Surrogate-model predictions

At the ML-r²SCAN+rVV10 level, the V2C(111) (ζ-Fe2N structure)/Ce(001) interface (remark: this method has passed no lab check, and failed one on pairs that react) shows a W_sep of 3.2 J/m^2.
At the ML-r²SCAN+rVV10 level, cubic Na2Se(111) grown on hexagonal MoS2(0001) shows a W_sep of 0.3 J/m^2.
At the ML-r²SCAN+rVV10 level, cubic InP(100) grown on cubic ZnSe2(100) shows a W_sep of 0.7 J/m^2.
At the ML-r²SCAN+rVV10 level, Cu3Au(111) on YAlO3(001) (orthorhombic perovskite structure) (remark: this method failed a lab check: a work of adhesion's change between two substrates) shows a W_sep of 1.1 J/m^2.
According to ML-r²SCAN+rVV10, the Ti-terminated Ti3SiC2(0001) (312 MAX structure)/Ce(001) interface (remark: this method has passed no lab check, and failed one on pairs that react) has a W_sep of 2.8 J/m^2.
According to ML-r²SCAN+rVV10, monoclinic HfSe3(001) grown on orthorhombic MgB4(001) has a W_sep of 1.2 J/m^2.
At the ML-r²SCAN+rVV10 level, P312 SrGeTeO6(11-20) on R-3m LiRhO2(0001) shows a W_sep of 1.4 J/m^2.
At the ML-r²SCAN+rVV10 level, P63/mmc Lu(10-10) on Pnma NiGe(101) shows a W_sep of 3.5 J/m^2.